At the ML-r²SCAN+rVV10 with HSE06 band edges level, single-layer BiOBr/Tl (10$\bar{1}$0) (remark: this method failed a lab check) shows a Schottky barrier Φ$_n$ of -0.5 eV.
At the ML-r²SCAN+rVV10 with HSE06 band edges level, single-layer α-In$_2$Se$_3$ (tetrahedral In down)/TiN (110) (remark: this method failed a lab check) shows a Schottky barrier Φ$_n$ of 0.3 eV.
At the ML-r²SCAN+rVV10 with HSE06 band edges level, single-layer BiOI/Os (0001) (remark: this method failed a lab check) shows a Schottky barrier Φ$_n$ of -0.5 eV.
At the ML-r²SCAN+rVV10 with HSE06 band edges level, monolayer Bi2Se3 on PdBi2 (remark: this method failed a lab check) shows a Schottky barrier Φ$_n$ of -0.8 eV.